Surrogate-model predictions (not first-principles results):

Crystal; Space group; Functional; ΔE(VB1–VB2) [eV]
K4CdBi2; C2221; ML-r2SCAN+rVV10; 0.00
NbBiO₄; C2; ML-r2SCAN; 0.36